Surrogate-model predictions for materials that may not exist (not first-principles results)

compound; symmetry; case; functional; remark; result
O7H13BCl3SiTi; P2_1; -; ML-DFT-HSE06; -; predicted min. direct gap 3.70 eV
SrHfV2O8; P-3m1; (10-12) surface; ML-DFT-r2SCAN; -; predicted surface electronic gap 2.97 eV
Bi6Ni4O13; Amm2; -; ML-DFT-r2SCAN; -; slope of Eg versus pressure -39 meV/GPa
Si2SeTe3; Cm; P on Si's site, in the growth that favours it most; ML-r2SCAN+rVV10 with HSE06 band edges; further charges may be stable; formation energy at the VBM for charge state 0 1.07 eV